# Values estimated by a neural network for materials that may not exist (not simulated directly)

| formula | space group | system | theory | result |
|---|---|---|---|---|
| CuCoAuSe3 (0001) surface | #164 | - | ML-r2SCAN+rVV10 | surface energy 0.63 J/m² |
| Ba3Y4O9 | #146 | - | ML-r²SCAN | electronic permittivity by r2SCAN 3.91 |
| Sr4La2Cu6O13 | #69 | paired Sr-on-La and La-on-Sr antisites, charge: 0 | ML-r²SCAN | energy to exchange two nearby atoms 0.57 eV |
| RhPdBe2 (331) surface | #225 | - | ML-r²SCAN | surface energy 2.53 J/m² |